Surrogate-model predictions

Calculations on Mo5Si3 (110) (I4/mcm)/Nb5Se4 (100) (I4/m) with surrogate r2SCAN+rVV10 yield a work of separation of 1.47 J/m². With surrogate r2SCAN+rVV10, we obtain for Gd3BiO3 (100) (C2/m)/ZnSnP2 (110) (I-42d) a work of separation of 1.28 J/m². With surrogate r2SCAN+rVV10, we obtain for Ti3Se4 (11-20) (P6_3/m)/PdGa (100) (P2_13) a work of separation of 0.75 J/m². Calculations on P42/mnm MoO2(100) on Fm-3m YH2(111) with surrogate r2SCAN+rVV10 yield a work of separation of 2.13 J/m². With surrogate r2SCAN+rVV10, we obtain for CrO2 (101) (P4_2/mnm)/TiO2 (101) (P4_2/mnm) (remark: this method failed a lab check: work of separation) a work of separation of 2.85 J/m². Calculations on Fm-3m LaS(100) on P63/mmc V2GaC(0001) with surrogate r2SCAN+rVV10 yield a work of separation of 2.22 J/m². With surrogate r2SCAN+rVV10, we obtain for Hf2S (0001) (P6_3/mmc)/Ta4N5 (100) (I4/m) a work of separation of 3.81 J/m². With surrogate r2SCAN+rVV10, we obtain for Cr3C (010) (Pnma)/AgAlS2 (101) (I-42d) (remark: this method failed a lab check: work of separation) a work of separation of 2.83 J/m². Calculations on AgMg(110) on KCl(001) (rock salt structure) with surrogate r2SCAN+rVV10 (remark: this method failed a lab check: a work of adhesion's change between two substrates) yield a work of separation of 0.34 J/m². Calculations on P63/mmc Cr2AlC(0001) on P63/mmc Zr(10-10) with surrogate r2SCAN+rVV10 yield a work of separation of 4.47 J/m². Calculations on P4/mbm Mo3B2(100) on F-43m HfPdSn(100) with surrogate r2SCAN+rVV10 (remark: this method failed a lab check: work of separation) yield a work of separation of 4.3 J/m². With surrogate r2SCAN+rVV10, we obtain for Fm-3m Fe3Al(110) on I4/m Ba2CaWO6(110) (remark: this method failed a lab check: work of separation) a work of separation of 1.6 J/m². Calculations on RuO2 (110) (P4_2/mnm)/SrGa4 (112) (I4/mmm) with surrogate r2SCAN+rVV10 yield a work of separation of 2.45 J/m². With surrogate r2SCAN+rVV10, we obtain for Im-3m Nb(100) on Cmcm Pd3S(111) a work of separation of 4.82 J/m². Calculations on ScVO4 (100) (I4_1/amd)/Pr2O2Te (101) (I4/mmm) with surrogate r2SCAN+rVV10 yield a work of separation of 0.76 J/m². Calculations on In (001) (I4/mmm)/V3Si (100) (Pm-3n) with surrogate r2SCAN+rVV10 yield a work of separation of 2.42 J/m². Calculations on Zr2InN (0001) (P6_3/mmc)/NbIr3 (100) (Pm-3m) with surrogate r2SCAN+rVV10 yield a work of separation of 6.3 J/m². With surrogate r2SCAN+rVV10, we obtain for P63/mmc Be(10-11) on P-3m1 Mg3Sb2(10-11) (remark: this method failed a lab check: work of separation) a work of separation of 1 J/m². Calculations on Ibam Ti6Ge5(010) on I4/mmm NbGa3(112) with surrogate r2SCAN+rVV10 yield a work of separation of 2.77 J/m². Calculations on Mo2GaC (0001) (P6_3/mmc)/ScRh3 (100) (Pm-3m) with surrogate r2SCAN+rVV10 yield a work of separation of 5.65 J/m². With surrogate r2SCAN+rVV10, we obtain for Ta (110) (Im-3m)/Rh (111) (Fm-3m) a work of separation of 5.93 J/m². With surrogate r2SCAN+rVV10, we obtain for NiSi2 (110) (Fm-3m)/Ta2O5 (110) (C2/c) (remark: this method failed a lab check: work of separation) a work of separation of 0.78 J/m². With surrogate r2SCAN+rVV10, we obtain for Ti (0001) (P6_3/mmc)/Ta2AlC (0001) (P6_3/mmc) a work of separation of 5.2 J/m². With surrogate r2SCAN+rVV10, we obtain for P6/mmm FeSn(20-21) on Pnma IrSi(101) a work of separation of 2.45 J/m².